the interface of LaLuO3 with Sr0.5Pb0.5Zr0.25Hf0.75O3 on a (001) Ba0.5Ca0.5Zr0.5Hf0.5O3 substrate was studied in an ML model of a dielectric-dependent hybrid + spin-orbit coupling (remark: this method failed a lab check), where its band offset VBM(LaLuO3) − VBM(Sr0.5Pb0.5Zr0.25Hf0.75O3) equals -0.3 eV.
Within an ML model of a dielectric-dependent hybrid + spin-orbit coupling, the interface of β-Ga2O3 with β-AlInxGa1−xO3 (x = 0.25) on a (−201) β-In0.25Ga1.75O3 substrate (remark: this method failed a lab check) is found to have a band offset VBM(β-Ga2O3) − VBM(β-AlIn0.25Ga0.75O3) of 0.1 eV.
the interface of PbHfO3 with BaTiO3 on a (001) KNbO3 substrate was studied in an ML model of a dielectric-dependent hybrid + spin-orbit coupling (remark: this method failed a lab check), where its band offset VBM(PbHfO3) − VBM(BaTiO3) equals 0.5 eV.
the interface of β-(AlxGa1−x)2O3 (x = 0.25) with β-(AlxIn1−x)2O3 (x = 0.75) on a (−201) β-Ga2O3 substrate was studied in an ML model of a dielectric-dependent hybrid + spin-orbit coupling (remark: this method failed a lab check), where its band offset VBM(β-Al0.5Ga1.5O3) − VBM(β-Al1.5In0.5O3) equals 0.0 eV.
Within an ML model of a dielectric-dependent hybrid + spin-orbit coupling, the interface of β-Al0.25In0.5Ga1.25O3 with β-(AlxGa1−x)2O3 (x = 0.125) on a (−201) β-Al1.25Ga0.75O3 substrate (remark: this method failed a lab check) is found to have a band offset VBM(β-Al0.25In0.5Ga1.25O3) − VBM(β-Al0.25Ga1.75O3) of 0.5 eV.
Within an ML model of a dielectric-dependent hybrid + spin-orbit coupling, the interface of La0.5Bi0.5Ga0.5In0.5O3 with SrxPb1−xSnO3 (x = 0.5) on a (001) LaScO3 substrate (remark: this method failed a lab check) is found to have a band offset VBM(La0.5Bi0.5Ga0.5In0.5O3) − VBM(Sr0.5Pb0.5SnO3) of 0.2 eV.
the interface of β-AlInxGa1−xO3 (x = 0.25) with β-(AlxGa1−x)2O3 (x = 0.75) on a (001) β-Al0.5Ga1.5O3 substrate was studied in an ML model of a dielectric-dependent hybrid + spin-orbit coupling (remark: this method failed a lab check), where its band offset VBM(β-AlIn0.25Ga0.75O3) − VBM(β-Al1.5Ga0.5O3) equals 0.2 eV.
Within an ML model of a dielectric-dependent hybrid + spin-orbit coupling, β-Al0.25In0.25Ga1.5O3/β-Al0.75In0.5Ga0.75O3 on β-Al0.75In0.5Ga0.75O3(−201) (remark: this method failed a lab check) is found to have a band offset VBM(β-Al0.25In0.25Ga1.5O3) − VBM(β-Al0.75In0.5Ga0.75O3) of -0.1 eV.
Within an ML model of a dielectric-dependent hybrid + spin-orbit coupling, the interface of LaGaO3 with PbSnxTi1−xO3 (x = 0.5) on a (001) NdScO3 substrate (remark: this method failed a lab check) is found to have a band offset VBM(LaGaO3) − VBM(PbSn0.5Ti0.5O3) of -0.9 eV.
β-Al0.5Ga1.5O3/β-Al1.25Ga0.75O3 on β-Al0.75In0.5Ga0.75O3(010) was studied in an ML model of a dielectric-dependent hybrid + spin-orbit coupling (remark: this method failed a lab check), where its band offset VBM(β-Al0.5Ga1.5O3) − VBM(β-Al1.25Ga0.75O3) equals 0.2 eV.
β-AlGaO3/β-AlIn0.5Ga0.5O3 on β-Al0.25In0.5Ga1.25O3(−201) was studied in an ML model of a dielectric-dependent hybrid + spin-orbit coupling (remark: this method failed a lab check), where its band offset VBM(β-AlGaO3) − VBM(β-AlIn0.5Ga0.5O3) equals -0.2 eV.
the interface of BaxCa1−xSnO3 (x = 0.5) with NaTaO3 on a (001) KNbO3 substrate was studied in an ML model of a dielectric-dependent hybrid + spin-orbit coupling (remark: this method failed a lab check), where its band offset VBM(Ba0.5Ca0.5SnO3) − VBM(NaTaO3) equals -0.5 eV.
Within an ML model of a dielectric-dependent hybrid + spin-orbit coupling, the interface of SrZrO3 with KNbO3 on a (001) SrTiO3 substrate (remark: this method failed a lab check) is found to have a band offset VBM(SrZrO3) − VBM(KNbO3) of -0.3 eV.
the interface of SrxCa1−xHfO3 (x = 0.5) with PbTiO3 on a (001) YScO3 substrate was studied in an ML model of a dielectric-dependent hybrid + spin-orbit coupling (remark: this method failed a lab check), where its band offset VBM(Sr0.5Ca0.5HfO3) − VBM(PbTiO3) equals -1.6 eV.
Within an ML model of a dielectric-dependent hybrid + spin-orbit coupling, β-In0.5Ga1.5O3/β-Al1.5Ga0.5O3 on β-Al0.25In0.25Ga1.5O3(−201) (remark: this method failed a lab check) is found to have a band offset VBM(β-In0.5Ga1.5O3) − VBM(β-Al1.5Ga0.5O3) of 0.6 eV.
Within an ML model of a dielectric-dependent hybrid + spin-orbit coupling, the interface of BiGaO3 with BaxCa1−xTiO3 (x = 0.5) on a (001) Ba0.5Pb0.5TiO3 substrate (remark: this method failed a lab check) is found to have a band offset VBM(BiGaO3) − VBM(Ba0.5Ca0.5TiO3) of 0.7 eV.